Values estimated by a neural network for materials that may not exist

ML-DFT-r2SCAN run on TaPd7 in Cmmm, (401) surface finished: work function φ = 4.88 eV
ML-DFT-r2SCAN run on Al16 Ca2 Co7 Ir3 Y7 in Pnma finished: formation energy from the elements = -0.60 eV atom⁻¹